Wherever a method is named below, the value is a machine-learned estimate of what it would give, not a calculation or measurement. Some random noise has been added.

If ML-predicted HSE06 is used for a pair of adjacent defects in ZrO2 comprising a single Au interstitial and an extra Mo atom between lattice sites, the resulting complex binding energy (sum of the two neutral formation energies minus that of the neutral pair) is 2.39 eV.
Method: ML-predicted r2SCAN+rVV10; property: relaxed separation energy per unit area; structure: CaF2(111) (fluorite structure) coated with Pt(111), with 4.5 atoms/nm² of Cl at the boundary (remark: this method failed a lab check: a work of adhesion's change between two substrates); value: 0.48 J/m².
The ML-predicted r2SCAN+rVV10 work of separation after relaxation for the Co(0001)/delafossite-type PtCoO2(01-12) stack with N impurities at 2.9e14 cm⁻² between the layers (remark: this method has passed no lab check, and failed one on pairs that react) is 2.27 J/m².
[ML-predicted r2SCAN+rVV10] The work of separation (relaxed, with the impurity staying on whichever surface gives the lower energy) for W(110) in contact with B-ended Mo2B(001) (CuAl2 structure) across an interface containing a sheet density of 6.5e14 B atoms per cm² (remark: this method has passed no lab check, and failed one on pairs that react) is about 5.2 J/m2.
Note on the interface between Pd(001) and wurtzite-type ZnO(10-10) containing 6.0 atoms/nm² of O (remark: not checked against measurements): separation energy per unit area (after relaxation, impurity kept on the side that minimizes the energy) with ML-predicted r2SCAN is 0.8 J/m².
For a system consisting of an extra F atom between lattice sites taken up by an empty Hf lattice site in HfZrO4 (Pc) (remark: all defects neutral), the ML-predicted HSE06 pair binding energy is 2.09 eV.
The work of adhesion (energy per area to part the interface into relaxed surfaces, leaving the impurity where the energy is lower) for the Sb(0001)/C-ended W2C(110) (ζ-Fe2N structure) interface after the addition of 4.2e14 atoms/cm² of Cr (remark: this method has passed no lab check, and failed one on pairs that react), according to ML-predicted r2SCAN+rVV10, is 1.7 J/m2.
Density functional theory with ML-predicted r2SCAN puts the energy of segregation (dopant at the optimal interface site minus dopant in the semiconductor) for an extra B atom between lattice sites in the interfacial region of amorphous Sc0.6La0.4O1.5/Si(001) (remark: an idealized interface; a learned potential made the glass) at -3.96 eV.
The ML-predicted r2SCAN functional places the impurity-modified work of separation for Ba(110) in contact with tungsten carbide-type MoC(10-10) across an interface containing a sheet density of 1.1e15 Al atoms per cm² (remark: not checked against measurements) at about 1.6 J/m².
When an extra Au atom between lattice sites sitting between the Sr (fcc) film and the Si(110) surface (remark: an idealized interface) is treated with ML-predicted r2SCAN, the bulk-to-interface segregation energy is -2.9 eV.
The entry for the Re(0001)/X1 oxyorthosilicate-type La2SiO5(-101) interface with B at 12.4 atoms per nm² (remark: not checked against measurements) records the ML-predicted r2SCAN relaxed work of separation (cost per unit area of detaching the film, with the impurity on the more favourable face) as about 0.71 J/m2.
At the ML-predicted r2SCAN level, the interfacial dopant segregation energy for an interface between YGe and Si(111) containing interstitial Li (remark: an idealized interface) is -0.6 eV.
Evaluating the binding energy (separated minus paired, all defects neutral) for a single In vacancy adjacent to Ti occupying one In site in InP (F-43m) with ML-predicted HSE06 gives 1.4 eV.
What does ML-predicted HSE06 give for the defect-pair binding energy of a defect pair in germanium with a single B atom replacing Ge next to one Br atom in place of a host Ge atom (remark: all defects neutral)? 0.8 eV.
If ML-predicted r2SCAN is used for an interface between Nb3In and Si(111) containing Al occupying one Si site (remark: an idealized interface), the resulting interfacial dopant segregation energy is about -1.6 eV.
